Estimates, from a fitted model

Columns: ML-estimated energy gap [eV]; ML-estimated bulk modulus [GPa]; ML-estimated thermal conductivity [W/(m K)]
Gd1.9Y0.1SO2: 4.60, 115, 4.93
Ba0.2Sr0.8Si6N8: 3.77, 154, 8.6
Cs2V6PbF18 [R-3, rhombohedral]: 2.51, 43.5, 1.39
V5H8F4 [I-4]: 2.43, 67, 5.0
Cd10As7I7: 1.80, 30.0, 0.76
RbAgCl2: 4.09, 24.3, 0.57
K2Rb2WS2O11: 4.07, 28.0, 1.01
Ti0.99CuCr1.01S4: 0.47, 88, 1.26
CsGdYb3SbSe9: 0.88, 45.0, 0.61
Ga2Pd0.2Pt0.8Br8: 2.24, 11.1, 0.82
La4S2.25Se0.75N2: 2.04, 65, 2.01
CaYSi4N7 [P63mc, hexagonal]: 4.91, 185, 5.7
Sc2Sn2S7: 1.63, 41.6, 1.62
InSn0.024P0.976: 1.37, 68, 23.7
NaRb(FO3)4: 2.63, 12.9, 1.15
Lu0.8Tm1.2O3: 5.52, 153, 5.7